Estimated by a model fitted to DFT

α-Al2O3, Be_Al-C_O pair
functional: ML-predicted HSE06
remark: shallow levels aren't counted
position of the -2/-3 level above the VBM: 5.41 eV

wurtzite ZnO, Lu substituting for Zn next to a Zn atom at an interstitial site
functional: surrogate HSE06
remark: shallow levels aren't counted
+3/+1 ionization level above the VBM: 2.21 eV

bulk 2H-WSe2, Al on W's site next to Ge on W's site
functional: surrogate HSE06
remark: shallow levels aren't counted
transition level above valence band (-2/-3): 0.91 eV

β-Ga2O3, complex of aluminum at a gallium site and a carbon atom occupying a gallium site
functional: surrogate HSE06
remark: shallow levels aren't counted
+2/+1 level, VBM-referenced: 0.44 eV

HfZrO4 (space group Pc), complex of substitutional zirconium on the oxygen sublattice and an extra, interstitial beryllium atom, an ordered alloy
functional: ML-estimated HSE06
remark: shallow levels aren't counted
transition level above valence band (+2/0): 4.03 eV

monoclinic HfO2 (space group P21/c), Nb_Hf-Cu_i complex
functional: surrogate HSE06
remark: shallow levels aren't counted
transition level above valence band (+3/+2): 2.08 eV

hexagonal La2O3, nearest-neighbor pair of an extra, interstitial nickel atom and a titanium atom occupying a lanthanum site
functional: estimated HSE06
remark: shallow levels aren't counted
transition level above valence band (-1/-2): 5.1 eV

B1 MgO, Mg vacancy next to a V_Mg vacancy
functional: ML-predicted HSE06
remark: shallow levels aren't counted
-3/-4 charge-state transition energy above the VBM: 2.49 eV

diamond cubic elemental silicon, substitutional Ru atom complexed with vanadium in an interstitial position
functional: ML-HSE
remark: shallow levels aren't counted
transition level above valence band (+2/+1): 0.11 eV

rhombohedral LaAlO3 (space group R-3c), Fe_La-V_O complex
functional: ML-HSE06
remark: shallow levels aren't counted
ε(+3/+2) referenced to the valence band edge: 0.44 eV

wurtzite AlN, nearest-neighbor pair of tin at an aluminum site and manganese replacing an aluminum atom
functional: ML-predicted HSE06
remark: shallow levels aren't counted
energy of the +3/+2 transition above the valence band top: 0.08 eV

sinoite (Si2N2O), arsenic in place of one oxygen atom next to a H_i interstitial
functional: surrogate HSE06
remark: shallow levels aren't counted
0/-2 level, VBM-referenced: 5.13 eV